Estimates for ideal, clean interfaces

{"compound": "tetragonal HfO₂(001)/Cs₂SnCl₆(110) interface", "method": "ML-r2SCAN+rVV10", "W_sep [J/m2]": 0.4}
{"compound": "V₆Si₅(110)/WSi₂(001) interface", "method": "ML-r2SCAN+rVV10", "W_sep [J/m2]": 3.6}
{"compound": "P-3m1 TiTe2(0001) on F-43m GaN(100)", "method": "ML-r2SCAN+rVV10", "remark": "this method failed a lab check: work of separation", "W_sep [J/m2]": 0.6}
{"compound": "WC(101̄1)/Cs₂PbCl₆(100) interface", "method": "ML-r2SCAN+rVV10", "remark": "this method failed a lab check: work of separation", "W_sep [J/m2]": 0.7}
{"compound": "NiB(010)/TaSb₂(101̄) interface", "method": "ML-r2SCAN+rVV10", "W_sep [J/m2]": 1.4}
{"compound": "Fd-3m YNi2(110) on Pbam Ti9Se2(100)", "method": "ML-r2SCAN+rVV10", "W_sep [J/m2]": 3.9}
{"compound": "HfB₂(0001)/LaInO₃(100) interface", "method": "ML-r2SCAN+rVV10", "remark": "this method failed a lab check: work of separation", "W_sep [J/m2]": 3.8}
{"compound": "W-ended tungsten carbide-type WC(0001) covered by Pb(111)", "method": "ML-r2SCAN+rVV10", "remark": "this method has passed no lab check, and failed one on pairs that react", "W_sep [J/m2]": 2.6}
{"compound": "ZrAl₃(001)/V₃B₂(110) interface", "method": "ML-r2SCAN+rVV10", "W_sep [J/m2]": 4.1}
{"compound": "Li(100)/HfSi(210) interface", "method": "ML-r2SCAN+rVV10", "W_sep [J/m2]": 1.6}
{"compound": "P-31c Ti3O(0001) on Fm-3m CoSi2(111)", "method": "ML-r2SCAN+rVV10", "W_sep [J/m2]": 4.4}
{"compound": "AlTi₄N₃(0001)/Zr₂Si(101) interface", "method": "ML-r2SCAN+rVV10", "W_sep [J/m2]": 3.6}